Estimates, from a fitted model

# ML-estimated forbidden gap [electronvolts]; ML-estimated coefficient of thermal conductivity [W/(m K)]; ML-estimated melting point T_m [K]
Hg₆Cd₄Cs₄Te₃S₉ is 1.7 0.355 1030
Se₀.₇₇Te₀.₂₃ is 1.4 1.27 574
GaBi₀.₂₅As₀.₇₅ is 0.47 6.8 1069
MnTl₂GeS₄ (Pmn2₁, No. 31) is 2.2 0.72 974
NiV₂H₂O₇ is 2.2 2.55 1056
ordered HfTe₁.₅Se₀.₅ is 0.36 2.37 1645
YErS₃ is 2.4 1.59 1778
V₅Er₂Y₃O₂₀ is 3.6 7.0 2002